Estimates for ideal, clean interfaces

With ML-estimated r2SCAN+rVV10, we obtain for Pt(001) on top of CoSi(001) (remark: this method has passed no lab check, and failed one on pairs that react) a separation work of 4.18 J/m2.
Calculations on LaPt2(100) on a SnO2(100) substrate with ML-estimated r2SCAN+rVV10 (remark: this method failed a lab check: work of separation) yield an ideal work of separation (W_sep) of 2.46 J/m2.